Surrogate-model predictions

orthorhombic Si2N2O (Cmc21, no. 36), V_N–Co_i
functional: ML-predicted HSE06 hybrid DFT
remark: shallow levels aren't counted
(1+/2+) CTL above the VBM: 1.25 eV

4H-SiC, pair made of Pt incorporated on the C sublattice and vanadium incorporated on the C sublattice
functional: surrogate HSE06 hybrid DFT
binding energy (Pt_C^•• + vanadium_C^• ⇌ (Pt_C-vanadium_C)^•••, isolated defects minus complex): 0 eV

rock-salt TaC, C-vacancy-assisted migration of C-site Zn
functional: surrogate r2SCAN meta-GGA
migration barrier: 4.23 eV

alpha-Al2O3 (R-3c, no. 167), Ge_Al–Sn_Al
functional: estimated HSE06 hybrid DFT
binding energy (Ge_Al′ + Sn_Al′ ⇌ (Ge_Al-Sn_Al)′′, isolated defects minus complex): 0.09 eV

alpha-quartz SiO2, Cr_i–Li_i
functional: estimated HSE06 hybrid DFT
binding energy (Fermi energy at the valence band edge, isolated defects minus complex): -1.65 eV

rutile SnO2 (P42/mnm, no. 136), Ni_Sn–P_Sn
functional: ML-predicted HSE06 hybrid DFT
binding energy (neutral pair from neutral constituents, isolated defects minus complex): 2.34 eV

ZnTe (F-43m), S on Te's site next to interstitial H
functional: estimated HSE06 hybrid DFT
remark: shallow levels aren't counted
(1−/1+) CTL above the VBM: 1.23 eV

anatase TiO2 (I41/amd), C on Ti's site next to Na on Ti's site
functional: ML-predicted HSE06 hybrid DFT
binding energy (Fermi energy at the conduction band edge, isolated defects minus complex): 0.82 eV

tetragonal SrTiO3 (I4/mcm), S on O's site next to interstitial Cr
functional: surrogate HSE06 hybrid DFT
remark: shallow levels aren't counted
(1+/2+) CTL above the VBM: 2.13 eV

diamond-cubic Ge (Fd-3m, no. 227), B_Ge–O_Ge
functional: ML-HSE06 hybrid DFT
binding energy (B_Ge′ + O_Ge^× ⇌ (B_Ge-O_Ge)′, isolated defects minus complex): 0.14 eV

zinc-blende InP (F-43m, no. 216), Cl_P–V_In
functional: estimated HSE06 hybrid DFT
remark: shallow levels aren't counted
(0/1+) CTL above the VBM: 0.23 eV

hexagonal GaN, Si_Ga–Li_i
functional: ML-HSE06 hybrid DFT
binding energy (Si_Ga^• + Li_i^• ⇌ (Si_Ga-Li_i)^••, isolated defects minus complex): -0.5 eV

wurtzite AlN, Zn_Al–C_i
functional: estimated HSE06 hybrid DFT
binding energy (Zn_Al′ + C_i′′ ⇌ (Zn_Al-C_i)′′′, isolated defects minus complex): -0.72 eV

monoclinic HfO2 (P21/c), S on O's site next to interstitial C
functional: estimated HSE06 hybrid DFT
binding energy (S_O^•••• + C_i^•••• ⇌ (S_O-C_i)^••••••••, isolated defects minus complex): -2.36 eV

MgO (Fm-3m), Nb on Mg's site next to interstitial Na
functional: ML-predicted HSE06 hybrid DFT
remark: shallow levels aren't counted
(3+/4+) CTL above the VBM: 2.1 eV

wurtzite ZnO (P63mc, no. 186), Cd_Zn–Y_Zn
functional: estimated HSE06 hybrid DFT
binding energy (Cd_Zn^× + Y_Zn^• ⇌ (Cd_Zn-Y_Zn)^•, isolated defects minus complex): 0.06 eV

BN (F-43m), Be on B's site next to Y on B's site
functional: estimated HSE06 hybrid DFT
remark: shallow levels aren't counted
(0/1+) CTL below the CBM: 5.17 eV

diamond cubic Si (Fd-3m, no. 227), Ni_Si–H_i
functional: surrogate HSE06 hybrid DFT
binding energy (Ni_Si^× + H_i^• ⇌ (Ni_Si-H_i)^•, isolated defects minus complex): 1.13 eV

β-Ga2O3, O-vacancy-assisted migration of O-site I, 1+ charge state
functional: estimated HSE06 hybrid DFT
migration barrier: 3.85 eV

ordered zinc-blende In0.5Ga0.5As, interstitial Mo diffusion, 1+ charge state
functional: surrogate HSE06 hybrid DFT
migration barrier: 0.77 eV

ordered ferroelectric Hf0.5Zr0.5O2, interstitial Bi diffusion, 5+ charge state
functional: ML-predicted r2SCAN meta-GGA
migration barrier: 2.38 eV

bixbyite Y2O3, interstitial Au diffusion, 3+ charge state
functional: surrogate r2SCAN meta-GGA
migration barrier: 1.49 eV

rutile GeO2, Ge-vacancy-assisted migration of Ge-site Ga, 5- charge state
functional: surrogate HSE06 hybrid DFT
migration barrier: 2.31 eV

rhombohedral LaAlO3 (R-3c), Re on Al's site next to interstitial N
functional: ML-HSE06 hybrid DFT
remark: shallow levels aren't counted
(3+/5+) CTL below the CBM: 3.88 eV